Estimated by a model fitted to DFT

With surrogate HSE06, we obtain for scandium in place of one indium atom beside phosphorus at an oxygen site in bixbyite In2O3 (Ia-3) (remark: shallow levels aren't counted) an energy of the +5/+3 transition above the valence band top of 1.36 eV.

Calculations on Ba on Hf's site next to La on Hf's site in monoclinic HfO2 with ML-predicted HSE06 (remark: shallow levels aren't counted) yield a -1/-3 ionization level above the VBM of 1.86 eV.

With estimated HSE06, we obtain for a complex of interstitial Cu and interstitial Fe in diamond cubic Si (remark: shallow levels aren't counted) a transition level above valence band (+1/0) of 0.92 eV.

With estimated HSE06, we obtain for the first-neighbour pair formed by Zn on the Si sublattice and a vacant C site in 4H-SiC (remark: shallow levels aren't counted) a transition level above valence band (+1/0) of 0.18 eV.